Crystal	Functional	Remark	Work of separation [J/m²]
cubic SrTe(100) with a trigonal TiTe<sub>2</sub>(0001) overlayer	ML-r²SCAN+rVV10	this method failed a lab check	0.34
tetragonal ZrO<sub>2</sub>(100) with a cubic LuPd(110) overlayer	ML-r²SCAN+rVV10	this method failed a lab check	2.09
Fm-3m Al(110) on I4/mmm Nd2O2Se(102)	ML-r²SCAN+rVV10	this method failed a lab check	0.99
orthorhombic CaAg(010) with a cubic Pd<sub>13</sub>Te<sub>3</sub>(100) overlayer	ML-r²SCAN+rVV10	this method failed a lab check	2.64